Estimates, from a fitted model

For each compound: ML-estimated bulk modulus [GPa]; ML-estimated Debye temperature Θ_D [kelvin]
N3YYb2, 170 430
PrSi0.06NiGe1.94, 100 340
O9Si3SrZr, 120 560
Ia-3 S3Tl2, 23 140
BaMn2O4, 110 400
Er2O7Zr2, 170 510
MgNi2Se3, 75 260
F-43m Al0.8In0.2Sb, 54 270
Br6PtRb2, 14 120
Ga0.03Fe0.97, 160 460
PrMg2Au9, 120 180
cubic perovskite CsF3Zn, 67 330
Cl3Cs, 9 130
I4/mmm Ba2Cu2S8SrTl2, 44 220
KIr2B6, 180 480
Ca2Cr6Mn5O18, 200 610
HfC6, 180 570
Fd-3m O7Sm2Te2, 90 330
FeH6Sr2, 53 430
BiBr15Cr2Ru2, 15 140
BaPtN, 90 220
Cl2Te, 15 150
W2GeC, 280 380
Immm Eu2AlSi2, 57 290